Machine-learning estimates, not calculations

ML-r2SCAN+rVV10 run on AlTi4N3(0001) [P6_3/mmc] covered by LaPt2(110) [Fd-3m] finished: work of separation = 4.05 J/m²
ML-r2SCAN+rVV10 run on Al(111) [Fm-3m] covered by Nb(110) [Im-3m] finished: work of separation = 3.67 J/m²
ML-r2SCAN+rVV10 run on Au(111) bonded to Sc-terminated aluminium diboride-structured ScB2(0001) (remark: this method has passed no lab check, and failed one on pairs that react) finished: work of separation = 3.41 J/m²
ML-r2SCAN+rVV10 run on P21/c MoO2(100) on Pm-3m NbIr3(111) finished: work of separation = 2.7 J/m²
ML-r2SCAN+rVV10 run on CaMg2Bi2(0001) [P-3m1] covered by SnF4(001) [I4/mmm] finished: work of separation = 0.96 J/m²
ML-r2SCAN+rVV10 run on NbSi2(0001) [P6_222] covered by TaNi2(001) [I4/mmm] finished: work of separation = 4.48 J/m²
ML-r2SCAN+rVV10 run on Fm-3m NiSi2(111) on Fm-3m HfN(100) finished: work of separation = 2.42 J/m²
ML-r2SCAN+rVV10 run on Pt(111) on Ta2C(01−12) (anti-CdI2 structure) (remark: this method has passed no lab check, and failed one on pairs that react) finished: work of separation = 5.04 J/m²
ML-r2SCAN+rVV10 run on Fm-3m Cu(100) on C2/m CoGe(001) finished: work of separation = 3.08 J/m²
ML-r2SCAN+rVV10 run on Nb3S4(10-10) [P6_3/m] covered by ThTe(111) [Pm-3m] finished: work of separation = 2.15 J/m²
ML-r2SCAN+rVV10 run on P63/mmc Hf3Al3C5(0001) on P6/mmm HfB2(11-20) finished: work of separation = 3.33 J/m²
ML-r2SCAN+rVV10 run on Pm-3m Ti3InN(110) on Ama2 Sr2GeSe4(010) (remark: this method failed a lab check: work of separation) finished: work of separation = 2.3 J/m²